formula; symmetry; method; remark; result
K14Nb2In6GeSb11; P-1; ML-r2SCAN+rVV10; -; hole effective mass 5.1 m0
a-HfO2 with a Ti3Pt overlayer; -; ML-r2SCAN; "a learned potential made the glass; this method failed a lab check"; effective gate work function φm,eff 3.60 eV